Approximate values: calculated results with some random noise added.

In the approximate HSE description of substitutional Zn on the Al, Ga or In site at the In0.5Al0.5As/In0.5Ga0.5As(001) heterointerface (2D concentration of 1.44×10¹⁴ atoms per cm²), the impurity energy difference (In0.5Al0.5As bulk minus In0.5Ga0.5As bulk) is about 0.08 eV.
For silicon-vacancy-assisted migration of silicon-site tin in C1 Si1 (F-43m, 3C, charge state +1, unpaired electrons: 1), we find the approximate HSE highest solute-jump saddle-point energy E_sp to be 6.8 eV.
The predicted E(impurity at interface) − E(impurity in bulk Ge) for Al in place of Ge or Si at the interface of Si0.5Ge0.5 on Ge(001) (1.55×10¹⁴ per cm²) (remark: the alloy is an ordered stand-in), using approximate r²SCAN, is 0.0 eV.
The segregation energy with respect to a bulk site for P_Si on the film side of the a-Ti0.62(Si,Ge)0.38/Si0.5Ge0.5 interface (sample 1, site 5, coordination: 8 Ti + 1 Ge), according to approximate r2SCAN (VASP, relaxed), is about -1.63 eV.
This section concerns the hexagonal GdInO3(10-10)/chalcopyrite MgGeP2(001) interface (remark: 4f levels left out), whose conduction band offset (GdInO3 relative to MgGeP2) in approximate r2SCAN+rVV10 with HSE06 band edges is about -1.56 eV.
Our approximate r2SCAN+rVV10 with HSE06 band edges estimate of the conduction band offset (MoTeS relative to GaS) for a MoTeS/GaS van der Waals heterostructure is -1.27 eV.
If you need the minimum segregation energy for Ba-doped Pd at 850 K, approximate r²SCAN gives about -1.8 eV.
The approximate r²SCAN prediction for the ΔE_seg (InP bulk → interface) of scandium substituted for aluminum or indium at the interface between In0.5Al0.5As and the InP(001) substrate (2D concentration of 1.43×10¹⁴ atoms per cm²) is 0.05 eV.
In the case of the Al0.125Ga0.875As0.1875Sb0.8125/In0.3125Al0.4375Ga0.25Sb heterojunction, pseudomorphic on GaSb(001), the valence band offset (Al0.125Ga0.875As0.1875Sb0.8125 relative to In0.3125Al0.4375Ga0.25Sb) from approximate HSE06 + spin-orbit coupling is 0.00 eV.
Result for the Cu Σ11(332) grain boundary with O at interstitial site 1, approximate LDA (VASP, on a learned potential's structure, mesh ang: 32) level, segregation energy per defect: about -0.9 eV.
